Estimated by a model fitted to DFT

Pbcm TlF(001) on C2/c ZnSiO3(100) was studied in ML-estimated r²SCAN+rVV10, where its interfacial work of separation equals 0.89 J/m2.